Surrogate-model predictions

When P_C–K_i in 4H-SiC is calculated with surrogate HSE06 (remark: shallow levels aren't counted), the (2+/0) CTL above the VBM is 2.97 eV.
We ran estimated HSE06 on C_O–Te_O in HfO2 in Pca21, #29 (remark: shallow levels aren't counted) and found that its (4+/2+) CTL above the VBM is 2.67 eV.